ML-r2SCAN+rVV10 with HSE06 band edges predicts that a Ni₃P(110) [I4̄]/TiP₂S₆(100) [Fdd2] Schottky contact (remark: this method failed a lab check) has an electron barrier of 0.6 eV.